Estimates for ideal, clean interfaces

## NdPt₂(100) with a LaMg₂(100) overlayer
ML-estimated r2SCAN+rVV10 results
work of separation: 2.9 J m⁻²

## zinc gallium selenide (100) with a strontium stannate (010) overlayer
ML-estimated r2SCAN+rVV10 results
work of separation: 0.4 J m⁻²

## ilmenite-type calcium stannate (011̄2) with a CoGa(110) overlayer
ML-estimated r2SCAN+rVV10 results
remark: this method failed a lab check: work of separation
work of separation: 1.1 J m⁻²

## hexagonal niobium nitride (101̄0) with a PtTe(0001) overlayer
ML-estimated r2SCAN+rVV10 results
work of separation: 0.5 J m⁻²

## niobium iron antimonide (100) with a barium stannate (110) overlayer
ML-estimated r2SCAN+rVV10 results
work of separation: 2.4 J m⁻²

## platinum diselenide (0001) with a tantalum phosphide (103) overlayer
ML-estimated r2SCAN+rVV10 results
work of separation: 0.5 J m⁻²

## silver indium telluride (110) with a RbTbSe₂(101̄4) overlayer
ML-estimated r2SCAN+rVV10 results
work of separation: 0.4 J m⁻²

## platinum digermanide (110) with a Nb₂Se(100) overlayer
ML-estimated r2SCAN+rVV10 results
work of separation: 1.6 J m⁻²

## KTbS₂(0001) with a diyttrium carbide (0001) overlayer
ML-estimated r2SCAN+rVV10 results
remark: this method failed a lab check: work of separation
work of separation: 0.2 J m⁻²

## rhombohedral gallium oxide (101̄1) with a TbHg(111) overlayer
ML-estimated r2SCAN+rVV10 results
remark: this method failed a lab check: work of separation
work of separation: 3.3 J m⁻²

## Pb(001) on BaO-ended BaZrO3(001) (cubic perovskite structure)
ML-estimated r2SCAN+rVV10 results
remark: this method failed a lab check: a work of adhesion's change between two substrates
work of separation: 0.5 J m⁻²

## molybdenum phosphide (0001) with a PdCoO₂(0001) overlayer
ML-estimated r2SCAN+rVV10 results
work of separation: 5.5 J m⁻²